Note: every value here is a machine-learned estimate of the named method's result; none was calculated or measured. Some random noise has been added.

Turning to the nearest-neighbour pair of a single iron adatom and substitutional cobalt on the Mo site in 1L-MoSe₂ (remark: all defects neutral), the ML-HSE06 hybrid DFT binding energy amounts to 2.6 eV.
What does ML-HSE06 hybrid DFT give for the binding energy (positive if they attract) (between neutral defects) of B on Ca's site next to interstitial Pt in CaF2 (Fm-3m)? 2.7 eV.
The ML-HSE06 hybrid DFT value of the binding energy E_b for neutral pair from neutral constituents (energy released on pairing) for an O_i-V_In pair in cubic diindium trioxide is about 2.7 eV.
Going by ML-HSE06 hybrid DFT, the pair binding energy for neutral pair from neutral constituents (> 0 is attractive) for Y(Ga)–Li(i) in wurtzite GaN should be 0.61 eV.
The table lists the ML-HSE06 hybrid DFT binding energy (positive if they attract) (between neutral defects) for La at the Al position adjacent to Te at the As position in AlAs (aluminum arsenide) as 0.7 eV.
According to ML-HSE06 hybrid DFT, the binding energy (positive if they attract) (between neutral defects) for a Pt interstitial defect complexed with a Se atom occupying a S lattice site in 2H-molybdenum disulfide (P6_3/mmc) equals about 0.0 eV.
Within the ML-HSE06 hybrid DFT approximation, the E_b for neutral pair from neutral constituents (positive means attraction) for a missing S atom neighboring P at the S position in 2H-tungsten disulphide takes the value 0.67 eV.
For a substitutional bismuth impurity at the nitrogen site adjacent to a vacancy on the nitrogen sublattice in AlN, we find the ML-HSE06 hybrid DFT E_b (positive if bound) for neutral defects to be 1.2 eV.
